amorphous ZrCoMg alloy (atomic ratio Zr:Co:Mg = 61:25:14) | ML-r2SCAN meta-GGA (remark: a learned potential made the glass) | gravimetric density: 6.29 g/cm³
a-GeSiSe (atomic ratio Ge:Si:Se = 63:5:32) | ML-r²SCAN+rVV10 (remark: a learned potential made the glass) | gravimetric density: 4.82 g/cm³
amorphous As23Sb4S63Te10 | ML-r²SCAN+rVV10 (remark: a learned potential made the glass) | gravimetric density: 3.33 g/cm³
a-Zn₂₈.₂Sn₁₁.₃In₃.₉O₅₆.₆ | ML-r²SCAN+rVV10 (remark: a learned potential made the glass) | gravimetric density: 6.12 g/cm³
amorphous ZrLu alloy (atomic ratio Zr:Lu = 82:18) | ML-r2SCAN meta-GGA (remark: a learned potential made the glass) | gravimetric density: 7.44 g/cm³
amorphous Ge14S33Te53 | ML-r²SCAN+rVV10 (remark: a learned potential made the glass) | gravimetric density: 4.55 g/cm³
amorphous Hf46Ta36Al15Sc3 oxide | ML-r²SCAN+rVV10 (remark: a learned potential made the glass) | gravimetric density: 7.99 g/cm³
a-Si₂₀.₉Na₁₅.₁Zr₄.₉O₅₉.₁ | ML-r²SCAN+rVV10 (remark: a learned potential made the glass) | gravimetric density: 2.74 g/cm³
amorphous Ga61In39 oxide | ML-r²SCAN+rVV10 (remark: a learned potential made the glass) | gravimetric density: 5.96 g/cm³
amorphous CoScSi alloy (atomic ratio Co:Sc:Si = 59:23:18) | ML-r2SCAN meta-GGA (remark: a learned potential made the glass) | gravimetric density: 6.19 g/cm³
amorphous Ti50Al38Zr12 oxide | ML-r²SCAN+rVV10 (remark: a learned potential made the glass) | gravimetric density: 3.91 g/cm³
amorphous WFeB alloy (atomic ratio W:Fe:B = 53:15:32) | ML-r2SCAN meta-GGA (remark: a learned potential made the glass) | gravimetric density: 15.08 g/cm³
a-YTaSiP (atomic ratio Y:Ta:Si:P = 21:15:33:31) | ML-r2SCAN meta-GGA (remark: a learned potential made the glass) | gravimetric density: 5.80 g/cm³
a-Si₁₆.₁Ga₉.₆Zn₇.₇B₅O₆₁.₇ | ML-r²SCAN+rVV10 (remark: a learned potential made the glass) | gravimetric density: 3.33 g/cm³
amorphous Si72Al12Ti9Zr7 oxide | ML-r²SCAN+rVV10 (remark: a learned potential made the glass) | gravimetric density: 2.54 g/cm³
a-GaTeSe (atomic ratio Ga:Te:Se = 38:57:5) | ML-r²SCAN+rVV10 (remark: a learned potential made the glass) | gravimetric density: 5.32 g/cm³